Rough figures, taken from calculations and perturbed at random

baddeleyite-type HfO2, 1NN complex of Sn on the Hf sublattice with Al substituting for Hf by approximate HSE06 -> energy of the -1/-3 transition above the valence band top 5.07 eV
monoclinic ZrO2, Ti occupying one Zr site in the first coordination shell of a vacancy left by a missing Zr atom by approximate HSE06 (remark: the host may rearrange around Ti_Zr–v_Zr(-2); Ti_Zr–v_Zr can rearrange into a lower defect) -> -2/-4 level relative to the VBM 1.87 eV